CsSnPbSF11 (C2, monoclinic), (101) face | ML-r2SCAN meta-GGA | ionisation energy 7.84 eV